Surrogate-model predictions

| formula | space group | system | functional | remark | result |
|---|---|---|---|---|---|
| alpha-Al2O3 | R-3c | interstitial Be next to interstitial Na | ML-estimated HSE06 | shallow levels aren't counted | (+3/+1) CTL above the VBM 5.34 eV |
| m-ZrO2 | - | complex formed by a Cl interstitial and Ag substituting for Zr | surrogate HSE06 | - | binding energy of the complex for Ag(Zr) (q = -2) + Cl(i) (q = +1) ⇌ (Ag(Zr)-Cl(i)) (q = -1) (energy cost of separating the pair) 1.62 eV |
| monoclinic ZnGaInO4 | P2/m, #10 | complex formed by La substituting for Ga and As substituting for O, ordered mixed crystal | ML-estimated HSE06 | shallow levels aren't counted | (+5/+3) CTL below the CBM 2.13 eV |
| 4H-SiC | - | complex formed by vanadium substituting for Si and Sn substituting for C | ML-HSE06 | shallow levels aren't counted | (0/−1) CTL above the VBM 2.21 eV |
| tetragonal GeO2 | - | complex formed by a Ni interstitial and Mg substituting for Ge | estimated HSE06 | shallow levels aren't counted | (+1/0) CTL above the VBM 0.42 eV |
| o-HfO2 | Pca21, #29 | complex formed by Nb substituting for Hf and Mn substituting for Hf | ML-predicted HSE06 | shallow levels aren't counted | (−4/−5) CTL above the VBM 5.97 eV |
| zinc-blende GaAs | - | complex formed by W substituting for Ga and a Ga antisite on the As site | ML-estimated HSE06 | shallow levels aren't counted | (0/−1) CTL above the VBM 0.93 eV |
| zinc-blende Si0.5Ge0.5 | - | complex formed by a H interstitial and Bi substituting for Ge, ordered mixed crystal | ML-HSE06 | - | binding energy of the complex for Bi(Ge) (q = +1) + H(i) (q = -1) ⇌ (Bi(Ge)-H(i)) (q = 0) (energy cost of separating the pair) 0.71 eV |
| zircon-type ZrSiO4 | - | complex formed by the Si self-interstitial and Hf substituting for Zr | ML-HSE06 | - | binding energy of the complex for EF = Ev + Eg/2 (energy cost of separating the pair) 0.43 eV |
| monoclinic ordered Hf0.5Zr0.5O2 | Pc, #7 | complex formed by Y substituting for Hf and Be substituting for Zr, ordered mixed crystal | estimated HSE06 | shallow levels aren't counted | (−1/−3) CTL above the VBM 1.8 eV |
| zincite (ZnO) | - | complex formed by an O vacancy and Lu substituting for Zn | ML-predicted HSE06 | - | binding energy of the complex for Lu(Zn) (q = +1) + V(O) (q = +2) ⇌ (Lu(Zn)-V(O)) (q = +3) (energy cost of separating the pair) -1.15 eV |
| zinc-blende InP | F-43m, #216 | complex formed by a P vacancy and N substituting for P | ML-estimated HSE06 | - | binding energy of the complex for N(P) (q = 0) + V(P) (q = +1) ⇌ (N(P)-V(P)) (q = +1) (energy cost of separating the pair) 0.14 eV |
| diamond-cubic Ge | Fd-3m, #227 | Mo hopping between interstitial positions, triply positive | ML-predicted r2SCAN | - | migration barrier 1.39 eV |
| diamond cubic Si | - | complex formed by Pd on a lattice site and Ag on a lattice site | ML-HSE06 | - | binding energy of the complex for neutral pair from neutral constituents (energy cost of separating the pair) 1.58 eV |